Estimates, from a fitted model

Table. ML-estimated lattice parameter c [ångströms].
tetragonal H3MnNa3 (P42/mnm, tetragonal) is 6.64
La3Nd(CoP)8 (I4/mmm) is 12.02
hexagonal Ba3Ir2NdO9 (P63/mmc, hexagonal) is 14.11
tetragonal Eu2S2Te (I4/mmm, tetragonal) is 12.55
hexagonal GaPb4Y (P6/mmm, hexagonal) is 9.81
tetragonal GdMn10V2 (I4/mmm, tetragonal) is 5.89
tetragonal Ho9Nb5O5 (P4/n, tetragonal) is 5.90
trigonal ClSe1.49Te0.51 (P-3m1, trigonal) is 7.07
trigonal Cu2SbSe2 (P-3m1, trigonal) is 12.70
hexagonal LiNdP (P-6m2, hexagonal) is 6.63
hexagonal Cl3O15Se3Y4 (P63/m, hexagonal) is 7.83
hexagonal Gd0.97Bi0.03H3O3 (P63/m, hexagonal) is 3.776
hexagonal CGe2Ni2 (P63/mmc, hexagonal) is 10.73
hexagonal Cl3NPr4Se3 (P63mc, hexagonal) is 6.92
tetragonal AlAu2Ge2 (I4/mmm, tetragonal) is 11.55
tetragonal Er26Ge9Ru8 (P4/mbm, tetragonal) is 6.63